ML estimates (not first-principles results)

Compound & Symmetry & System & Theory & Remark & Result \\
\hline
tin monosulfide monolayer/iridium(100) interface & - & - & ML-r2SCAN+rVV10 with HSE06 band edges & this method failed a lab check & electron Schottky barrier 0.8 eV \\
Ba4Ge6AsRhO18 & P312 & temperature: 300 & ML-DFT (r2SCAN) & - & direction-averaged phonon thermal conductivity of the isotopically pure crystal at 300 K from the Boltzmann transport equation with r2SCAN 1.8 W/m-K \\
amorphous Si90Zr6Ba4 oxide & - & - & ML-r2SCAN with HSE06's shift & a learned potential made the glass; this method failed a lab check & predicted Tauc bandgap E$_g$ 6.2 eV \\
Th$_6$PtC$_4$ & Cmcm & - & ML-DFT (r2SCAN) & - & room-temperature resistivity 101 micro-ohm cm \\
P4/nmm CaHBr(001) on P63/mmc MoS2(0001), fit 2 & - & - & ML-r2SCAN+rVV10 with HSE06 band edges & - & VBM of CaHBr relative to MoS$_2$ -1.6 eV \\
ordered V$_3$Ga$_{0.5}$Al$_{0.5}$ & I-43m & - & ML-DFT (r2SCAN) & - & Drude plasma energy ħΩ_p 2.1 eV \\
TiTeSe bilayer & - & - & ML-r2SCAN+rVV10 & this method failed a lab check & W$_{sep}$ 0.33 J/m² \\
Ba$_3$Hf$_3$Sc$_2$Ti$_2$C$_8$ & P4/mmm & - & ML-DFT (r2SCAN) & - & compression modulus 101 GPa \\
NiSc2O4 & P4122 & - & ML-r2SCAN+U & - & ΔH$_f$ -3.1 eV/atom \\
SrZr$_x$Sn$_{1-x}$O$_3$ (x = 0.75)/BiGa$_x$Y$_{1-x}$O$_3$ (x = 0.5) on a (001) BaSnO$_3$ substrate & - & - & an ML model of a dielectric-dependent hybrid + spin-orbit coupling & this method failed a lab check & CBM of BiGa$_{0.5}$Y$_{0.5}$O$_3$ relative to SrZr$_{0.75}$Sn$_{0.25}$O$_3$ -1.4 eV \\
BaCdSbCl & P4/nmm & (102) surface & ML-DFT (r2SCAN) & - & ionization potential (IP) 3.7 eV \\
amorphous Al61Si39 oxynitride with 28% N & - & - & ML-DFT (r2SCAN) & a learned potential made the glass & ε(0) 8 \\
BaCa$_2$InGa & I4mm & - & ML-DFT (r2SCAN) & - & G-modulus 15 GPa \\
tin monoxide monolayer/titanium ditelluride interface & - & - & ML-r2SCAN+rVV10 with HSE06 band edges & this method failed a lab check & electron Schottky barrier 2.7 eV \\
B$_{0.92}$Ba$_{0.08}$O$_{0.73}$N$_{0.49}$ glass & - & - & ML-r2SCAN+rVV10 & a learned potential made the glass & density 2.5 g/cm^3 \\
Ti$_2$InN(0001) contact on Cs$_2$Te$_3$(110) [Cmc2$_1$] & - & - & ML-r2SCAN+rVV10 with HSE06 band edges & this method failed a lab check & electron Schottky barrier 0.8 eV \\
IrV$_5$Te$_{12}$(001) surface & Cm & - & ML-r2SCAN+rVV10 & - & WF 5.0 eV \\
KCl & I4/m & - & ML-DFT (r2SCAN) & - & static ε$_r$ 5.2 \\
Pb3MoC4 & Pmn21 & Mo and Pb on each other's sites, charge: 0 & ML-DFT (r2SCAN) & - & formation energy of a pair of neighbouring anti-site defects 4.2 eV \\
TaAl$_5$ & Pmma & - & ML-DFT (r2SCAN) & - & Drude plasma energy ħΩ_p 4.0 eV \\
ZnIn$_6$IrRhAu & P3m1 & - & ML-DFT (r2SCAN) & - & Drude plasma energy ħΩ_p 5.2 eV \\
lithium antimonide (110) grown on iron diselenide (010) & - & - & ML-r2SCAN+rVV10 with HSE06 band edges & - & VBM of Li$_3$Sb relative to FeSe$_2$ 0.5 eV \\
lithium iodide (100) grown on bismuth phosphate (10-10) & - & - & ML-r2SCAN+rVV10 with HSE06 band edges & - & VBM of LiI relative to BiPO$_4$ 2.6 eV \\
Rb$_2$Mg$_3$SiN$_4$ & C222 & - & ML-r2SCAN+rVV10 & - & electron effective mass 0.4 m₀ \\